Rough figures, taken from calculations and perturbed at random.

The entry for the GaPSb (Sb fraction 0.25)/InGaP (In fraction 0.3125) heterojunction, (001) orientation, at the in-plane lattice constant of GaAs records the approximate HSE06 with spin–orbit coupling CBM of the second layer relative to the first layer as about -0.08 eV.
Next is the BaSnO₃/KNbO₃ heterojunction, (001) orientation, at the in-plane lattice constant of LaScO₃ (remark: this method failed a lab check: barrier for electrons), where approximate dielectric-dependent hybrid with spin–orbit coupling puts the CBM of the second layer relative to the first layer at 0.0 eV.
Note on the InAlP (In fraction 0.375)/MgSSe (Se fraction 0.3125) heterojunction, (110) orientation, at the in-plane lattice constant of Ge (remark: this method failed a lab check: barrier for electrons): CBM of the second layer relative to the first layer with approximate HSE06 with spin–orbit coupling is 0.15 eV.
Approximate HSE06 with spin–orbit coupling puts the CBM of the second layer relative to the first layer for the In₀.₈₁₂₅Al₀.₁₈₇₅As₀.₁₈₇₅Sb₀.₈₁₂₅/InSb heterojunction, (110) orientation, at the in-plane lattice constant of InSb (remark: a layer has next to no gap) at about -0.2 eV.
